Machine-learning estimates, not calculations

| Formula | Method | Remark | Work of separation (WoS) [J m-2] |
|---|---|---|---|
| Pd<sub>4</sub>S(100) deposited on ZnGeP<sub>2</sub>(100) | estimated r²SCAN+rVV10 | this method failed a lab check: work of separation | 2.96 |
| R32 Ni3Se2(10-11) on P4mm BaTiO3(110) | estimated r²SCAN+rVV10 | this method failed a lab check: work of separation | 0.94 |
| VTc(111) deposited on Y<sub>5</sub>Ge<sub>3</sub>(0001) | estimated r²SCAN+rVV10 | - | 3.27 |
| Pm-3m Ti3AlN(110) on P-3m1 Ag2F(10-10) | estimated r²SCAN+rVV10 | - | 3.97 |